ZrEr2Zn9 in R-3m, #166, (0001) facet / ML-r2SCAN / work function Φ: 3.67 eV